These calculated values have been blurred a little, so none is exact.

As for the SnS₂/PtSSe vdW heterojunction, the conduction band offset Ec(SnS₂) − Ec(PtSSe) with approximate r2SCAN+rVV10 with HSE06 band edges comes out at about -0.60 eV.
Method: approximate PBE0; property: (−/3−) level relative to the valence band maximum; structure: F on O's site next to Sr on Hf's site in HfZrO4 (Pc, an ordered alloy); value: 5.7 eV.
The entry for Se migration by the vacancy mechanism in AlAs (F-43m, zinc-blende, on As's site, paired with a vacancy of As, charge +2) (remark: The guest and the vacancy have formal charges of one sign, so they may repel, and be kept together only by the definition) records the approximate HSE06 migration energy (Em) for three-dimensional transport as about 2.5 eV.
For the Cl-Ge pair (Cl_O–Ge_Al) in corundum (aluminum(III) oxide), the approximate r2SCAN ΔE relative to the closest pair (lowest found, q = +2, d = 4.33 Å) is -0.20 eV.
For a system consisting of the F-Zr pair (F_O–Zr_Si) in quartz (silicon(IV) oxide) (P3₂21), the approximate PBE0 complex binding energy (energy released on pairing) for (F_O-Zr_Si)′ formed from F_O′ + Zr_Si× is about 1.19 eV.
The short answer is that the approximate HSE06 impurity segregation energy (interface minus bulk GaN) for the In-for-Al or In-for-Ga substitution at the heterointerface of Al₀.₂₅Ga₀.₇₅N on (0001)-oriented GaN (2.85×10¹⁴ cm⁻²) is -0.1 eV.
Result for the Ge/Si(111) heterojunction, approximate r2SCAN level, conduction band offset Ec(Ge) − Ec(Si): about 0.3 eV.
Q: What is the approximate r2SCAN with HSE06 band edges n-type SBH for ScRh on GaAs(110) (remark: this method failed its lab check)? A: 0.34 eV.
For Zn on Ga's site next to a vacancy of Ga in zinc-blende GaP (F-43m) (remark: Zn_Ga–v_Ga(0) can rearrange into a lower defect; the host may rearrange around Zn_Ga–v_Ga(0); Zn_Ga–v_Ga can rearrange into a lower defect; v_Ga can rearrange into a lower defect), approximate HSE06 gives the complex binding energy (energy released on pairing) for neutral defects as 0.57 eV.
Property: p-type SBH; system: a CrSi2-type NbGe₂ (10-10) contact on tetragonal Ga₂AsP (100) [zincblende (110)] (remark: this method failed a lab check: a barrier's change between two metals on one substrate); approximate r2SCAN+rVV10 with HSE06 band edges value: about 0.32 eV.
In this work, the complex binding energy (energy released on pairing) for neutral defects for Sr on Hf's site next to Y on Hf's site in monoclinic HfO2 (P21/c) (remark: the host may rearrange around Sr_Hf–Y_Hf(0); the host may rearrange around Sr_Hf(0)) at the approximate HSE06 level is 0.65 eV.
For Caᵢ migration in rutile titanium(IV) oxide (q=+2) (remark: The test that the top is a first-order saddle didn't settle), we find the approximate r2SCAN migration barrier Em in the [0 0 1] direction to be 1.5 eV.
We report the approximate r2SCAN complex binding energy (energy released on pairing) for (Ca_Al-Ge_Al)•• formed from Ca_Al• + Ge_Al• for Ca on Al's site next to Ge on Al's site in wurtzite AlN (P63mc) as -0.28 eV.
The approximate r2SCAN functional places the Gibbs free energy of grain boundary segregation for the Pt impurity in Ir at T = 450 K at about -0.4 eV.
Question: For Auᵢ migration in rutile tin(IV) oxide (q=+1), what is the migration barrier Em in the [0 0 1] direction in approximate HSE06? Answer: about 0.41 eV.
Entry for the Mg-for-Al or Mg-for-In substitution at the heterointerface of In₀.₅Al₀.₅As on (001)-oriented InP (0.72×10¹⁴ cm⁻²): approximate r2SCAN impurity segregation energy (interface minus bulk In₀.₅Al₀.₅As) = about 0.0 eV.
Evaluating the conduction band offset Ec(In₀.₁₂₅Al₀.₈₇₅N) − Ec(Al₀.₁₂₅Ga₀.₈₇₅N) for an AlₓGa₁₋ₓN (x = 0.125)/InₓAl₁₋ₓN (x = 0.125) heterostructure on a (0001) GaN substrate with approximate HSE06+SOC gives 0.59 eV.
